| Crystal | Space group | System | Functional | Result |
|---|---|---|---|---|
| ZnScGaO4 | R3m | migration of the Zn interstitial, ion charge: 2, path: the easiest | ML-r2SCAN on a learned potential's paths | migration barrier 0.5 eV |
| (101)-oriented PtGaGe surface | P4/nmm | - | an ML model of the study of adsorption in HSE06+D4 (starting from r2SCAN's structures) | HSE06+D4 adsorption energy of hydrogen -0.2 eV |
| Ti2B2O7 | P21/c | - | ML-r2SCAN meta-GGA | formation enthalpy -2.9 eV per atom |
| ordered Zr0.2Ti0.8C | R-3m | - | ML-r2SCAN, quasi-harmonic to first order | α_V/3 at room temperature (r2SCAN) 6 ppm/K |